Estimates, from a fitted model

ML-estimated band gap [eV]:
Mg3O24P6V4: 2.3
Cu0.6159Ag0.0191Ga0.61Ge0.38S2 (I-42d, tetragonal): 2.4
ordered CsS1.5Te0.5: 2.4
aluminum gallium nitride (Al0.29Ga0.71N): 4.0
AgS1.85O0.15: 1.9
potassium cesium indium selenide (K0.97Cs0.03InSe2) (C2/c, monoclinic): 2.6
Na0.18K0.82Ag2PS4: 2.9
sodium gallium arsenide (Na3GaAs2): 1.1
sodium silver oxide (Na0.1Ag1.9O): 1.6
Ti6H2S13: 0.71
KPdI3: 1.3
MgFe2S2.76Se0.19O0.01: 0.76
stannite Cu2MgSe4Sn: 1.2
B0.1In0.9As: 0.44
Ga1.05Sb0.95S0.3: 0.75
tantalum copper thallium sulfide (TaCu0.9Tl0.1S3): 1.0
HfLiMg2Sb3: 0.41
CdCuGeS3: 2.0
calcium ruthenium bromide (CaRuBr5): 1.5
aluminum indium phosphide (Al0.19In0.81P): 1.9
Bi2Te0.4O2.6: 1.6
AgBLa3Se7: 1.9
lithium potassium gallium oxide (Li0.8K0.2GaO2): 5.3
molybdenum chloride (MoCl): 1.9